Calculated results with some random noise added

crystal & space group & system & theory & transition level for -1/-3 relative to the VBM [eV] \\
\hline
HfO2 & Pca21 & Si substituting for Hf paired with one Y atom in place of a host Hf atom at nearest-neighbour distance & approximate HSE06 & 5.3 \\